Properties predicted by machine learning for known or invented materials (not simulated directly).

When Mg1 Mo1 N2 (space group #186) is calculated with ML-HSE06 with spin–orbit coupling, the valence band DOS mass is 0.38 m_0.